LiNiN (space group Pnma), (100) facet; an ML model of the study of adsorption in HSE06 (starting from r2SCAN+rVV10's structures); ΔE$_{ads}$(CO) at the HSE06 level: -0.95 eV
Ni$_2$PtRu (space group P4/mbm), (201) facet; ML-RPBE; energy of hydrogen adsorption with the revised Perdew–Burke–Ernzerhof (RPBE) functional: -0.44 eV
Ag$_6$In (space group C2/m), (112) facet; ML-r²SCAN; energy of adsorption of NH$_3$ (r²SCAN meta-GGA): -0.48 eV
Ta$_2$Cr$_3$Si (space group P6$_3$/mmc), (11$\bar{2}$0) facet; an ML model of the study of adsorption in HSE06 (starting from r2SCAN's structures); DFT-HSE06 adsorption energy of atomic hydrogen: -1.23 eV
CoHf$_2$ (space group P$\bar{3}$m1), (0001) facet; ML-r²SCAN; energy of adsorption of COOH (r²SCAN meta-GGA): -3.06 eV
Hf$_3$Co$_3$N (space group Fd$\bar{3}$m), (111) facet; ML-RPBE; energy of sulfur adsorption with the revised Perdew–Burke–Ernzerhof (RPBE) functional: -3.30 eV
La2PdSe3 (space group Pnma), (201) surface; an ML model of the study of adsorption in HSE06+D4 (starting from r2SCAN's structures); E$_{ads}$(H) from HSE06+D4: 0.22 eV
Na$_3$AsSe$_4$ (space group Pmn2$_1$), (010) facet; an ML model of the study of adsorption in HSE06+D4 (starting from r2SCAN's structures); E$_{ads}$(S) from HSE06+D4: 0.40 eV
K$_2$Rh$_2$SnO$_6$ (space group C2/m), (310) facet; an ML model of the study of adsorption in HSE06 (starting from r2SCAN's structures); DFT-HSE06 adsorption energy of atomic hydrogen: -1.04 eV
PrPtGa (space group Pnma), (100) facet; an ML model of the study of adsorption in HSE06 (starting from r2SCAN+rVV10's structures); DFT-HSE06 adsorption energy of atomic sulfur: -2.51 eV
PtMg (space group C2/m), (100) surface; ML-RPBE; energy of oxygen adsorption with the revised Perdew–Burke–Ernzerhof (RPBE) functional: 0.21 eV
MoNiP (space group P$\bar{6}$2m), (11$\bar{2}$0) facet; ML-RPBE; energy of adsorption of CO (GGA-RPBE): -1.80 eV
NbFe (space group Pm$\bar{3}$m), (211) facet; ML-RPBE; energy of nitrogen adsorption with the revised Perdew–Burke–Ernzerhof (RPBE) functional: -2.09 eV
ZrTi$_4$NbCN$_2$ (space group Pmmn), (010) facet; an ML model of the study of adsorption in HSE06+D4 (starting from r2SCAN's structures); energy of adsorption of NH$_3$ from the D4-corrected HSE06 hybrid functional: -1.54 eV
CaTi$_2$N$_3$ (space group Immm), (100) facet; an ML model of the study of adsorption in HSE06+D4 (starting from r2SCAN's structures); energy of adsorption of CO from the D4-corrected HSE06 hybrid functional: -1.51 eV
Ti$_8$B$_4$As (space group R$\bar{3}$m), (01$\bar{1}$2) facet; ML-RPBE; energy of hydrogen adsorption with the revised Perdew–Burke–Ernzerhof (RPBE) functional: -1.05 eV